Estimates from a network trained on simulations for materials that may not exist

Sc4Ga4O11 (space group P1, no. 1); ML-r2SCAN meta-GGA; shear modulus 73 GPa
PtCoO2 (0001)/TiAl (110) stack, lattice match 2; ML-r2SCAN+rVV10 (remark: this method failed a lab check); work of separation 6.71 J/m²